Values estimated by a neural network for real and hypothetical materials

At the ML-DFT-r2SCAN level, the (130) surface plane of orthorhombic Ir2Cr4Y (space group Pnnm, No. 58) shows a surface energy γ of 2.03 J m-2.

At the ML-r²SCAN+rVV10 level, orthorhombic Ba2As2S7 (space group Imm2, No. 44) (T = 300 K) shows a lattice thermal conductivity without isotope scattering of 0.80 W/(m K).

According to ML-HSE06 + SOC, In0.125Ga0.875As0.8125P0.1875/InGaP (37.5% In), coherently strained to (001)-oriented GaAs (remark: this method failed a lab check) has a valence band offset of In0.125Ga0.875As0.8125P0.1875 with respect to In0.375Ga0.625P of 0.39 eV.

According to ML-DFT-HSE06, monoclinic ScLa2Tl3Se6 (space group C2/m, No. 12) has a high-frequency dielectric constant of 7.35.

At the ML-DFT-HSE06 level, orthorhombic VSrO3Cl (space group Pnma, No. 62) shows a high-frequency dielectric constant of 3.63.

At the ML-DFT-r2SCAN level, (GeO2)0.87(Nb2O5)0.13 glass (remark: a learned potential made the glass) shows a static k value of 7.7.

According to ML-DFT-r2SCAN, 56.8ZnO·23.5Ga2O3·19.8ZrO2 glass (remark: a learned potential made the glass) has a static k value of 14.2.

According to ML-r²SCAN on a learned potential's paths, Ru migration by the vacancy mechanism in VRu7 (space group P-6m2) (path: the easiest) has a diffusion barrier of 1.86 eV.

At the ML-r²SCAN+U level, AlVMoO4 (space group Imma) shows a shear modulus G of 81 GPa.

At the ML-HSE06 on a learned potential's paths level, oxygen hopping between interstitial positions in tetragonal VLaO4 (space group I4_1/amd, No. 141) (path: the easiest) shows a diffusion barrier of 0.70 eV.

At the ML-r²SCAN+U level, LaFeF6 (space group I-4) shows an average electron effective mass of 48 mₑ.

At the ML-DFT-r2SCAN level, the (110) surface plane of monoclinic Sn2Cu4ZnBaO8 (space group C2/c, No. 15) shows an E_vac − E_VBM of 4.26 eV.

At the ML-r²SCAN+rVV10 level, bilayer CdCl2 (space group 164) (remark: this method failed a lab check) shows an interfacial work of separation of 0.181 J m-2.

At the ML-r²SCAN+rVV10 level, rhombohedral ScLa3Ba3Te8 (space group R-3m, No. 166) shows a predicted band gap of 0.00 eV.

According to ML-r²SCAN+rVV10, a neutral vacant zinc site (Va_Zn) in monoclinic ZnGeP2 (space group C2, No. 5) (Zn-rich chemical potentials) has an E_form of 3.12 eV.

At the ML-DFT-r2SCAN level, In and Fe on each other's sites in LaFe2InN (space group Cmcm) (charge: 0) shows a defect formation energy E_form of a closely spaced antisite pair of 1.49 eV.

At the ML-DFT-r2SCAN level, TaPdAuPt (space group C2/m) shows a ħω_p of 3.87 eV.

According to ML-HSE06 + SOC, GaN/Mg0.25Cd0.125Zn0.625O, coherently strained to (0001)-oriented Al0.0625Ga0.9375N (remark: this method failed a lab check) has a valence band offset of GaN with respect to Mg0.25Cd0.125Zn0.625O of 0.08 eV.

According to ML-DFT-r2SCAN, the Cu_Zn–Zn_Cu double antisite in rhombohedral Zn15Cu2Ca2 (space group R-3m, No. 166) (charge: 0) has a defect formation energy E_form of a closely spaced antisite pair of -0.19 eV.

At the ML-DFT-r2SCAN level, the (0001) surface of Zn7Ga4 (space group P-6m2) shows a surface energy γ of 0.48 J m-2.

At the ML-DFT-r2SCAN level, monoclinic Ag3GaIn9Ca3 (space group Cm, No. 8) shows a shear modulus G of 21.6 GPa.

At the ML-r²SCAN+rVV10 level, a CuAu (101)/La-terminated La2SiO5 (010) (X1 oxyorthosilicate type) stack (remark: this method failed a lab check) shows an ideal work of separation (W_sep) of 0.84 J m-2.

At the ML-r²SCAN+rVV10 with HSE06 band edges level, monoclinic NbAs2 (10-1) on a rhombohedral B6P (0001) substrate (remark: this method failed a lab check) shows a ΦBn of 1.06 eV.

At the ML-r²SCAN, quasi-harmonic to first order level, hexagonal ZnIrTi (space group P6_3/mmc, No. 194) shows a direction-averaged linear expansion coefficient αL(300 K) computed with the r2SCAN functional of 9.9 10⁻⁶/K.